{"compound": "ZnSiAsP", "space_group": "#160", "system": "at 300 kelvin", "method": "ML-r2SCAN", "lattice thermal conductivity κ_l in the absence of isotopic disorder [W/(m·K)]": 29}